Estimated by a model fitted to DFT

Formula, Space group, System, Functional, Remark, Result
calcium fluoride (CaF2), Fm-3m, (In_Ca + Sc_Ca) complex, surrogate HSE06, shallow levels aren't counted, (2-/-) thermodynamic transition level above the valence band edge 9.07 eV
aluminum nitride (AlN), -, (Cl_N + N_i) complex, ML-predicted HSE06, shallow levels aren't counted, (2+/3+) thermodynamic transition level above the valence band edge 0.51 eV
bixbyite yttrium oxide, -, (C_O + N_O) complex, ML-HSE06, shallow levels aren't counted, (3-/-) thermodynamic transition level above the valence band edge 4.24 eV
2H-tungsten diselenide, -, (Be_i + H_i) complex, estimated HSE06, shallow levels aren't counted, (0/+) thermodynamic transition level above the valence band edge 1.23 eV
4H-SiC, P63mc, Sc on Si's site next to Te on C's site, ML-predicted HSE06, shallow levels aren't counted, (-/+) thermodynamic transition level above the valence band edge 2.86 eV
C, Fd-3m, Te on C's site next to interstitial Na, ML-predicted HSE06, shallow levels aren't counted, (0/+) thermodynamic transition level above the valence band edge 4.76 eV
h-BN, P63/mmc, Si on N's site next to interstitial Cr, ML-HSE06, shallow levels aren't counted, (2+/3+) thermodynamic transition level above the valence band edge 0.54 eV
gallium arsenide (GaAs), -, (Al_Ga + Nb_Ga) complex, ML-predicted HSE06, shallow levels aren't counted, (0/+) thermodynamic transition level above the valence band edge 0.7 eV
monoclinic HfO2, P21/c, As on O's site next to Zr on Hf's site, estimated HSE06, shallow levels aren't counted, (3+/5+) thermodynamic transition level above the valence band edge 1.69 eV
2H-MoS2, P63/mmc, F on S's site next to Sb on Mo's site, ML-estimated HSE06, shallow levels aren't counted, (-/0) thermodynamic transition level above the valence band edge 1.08 eV
zinc-blende Si0.5Ge0.5, -, "(Sb_Si + Sr_Si) complex, modeled as an ordered alloy", estimated HSE06, shallow levels aren't counted, (-/0) thermodynamic transition level above the valence band edge 0.53 eV
zinc-blende InP, F-43m, Ga on P's site next to interstitial Cu, surrogate HSE06, shallow levels aren't counted, (-/0) thermodynamic transition level above the valence band edge 0.79 eV
α-quartz silica, -, (C_O + Zn_Si) complex, ML-estimated HSE06, shallow levels aren't counted, (-/0) thermodynamic transition level above the valence band edge 4.32 eV
α-alumina, R-3c, (Ta_Al + V_O) complex, estimated HSE06, shallow levels aren't counted, (0/+) thermodynamic transition level above the valence band edge 5.57 eV
rhombohedral lanthanum aluminate, -, (Ge_La + In_Al) complex, ML-HSE06, shallow levels aren't counted, (3-/-) thermodynamic transition level above the valence band edge 4.95 eV
hafnon (hafnium silicate), -, (Ga_Hf + Cu_i) complex, ML-estimated HSE06, shallow levels aren't counted, (+/2+) thermodynamic transition level above the valence band edge 0.75 eV